Estimates, from a fitted model

Table. ML-estimated elastic constant C11 [GPa].
NbVMo0.9W0.1 331
MnSi2 332
AlGaAs1.7Sb0.3 119
Pb3MgTa2O9 165
K3SI 29.5
Gd0.392Lu0.588Bi0.02V0.99P0.01O4 231
Ca(LiO)2 195
Pb(CsO)2 40.0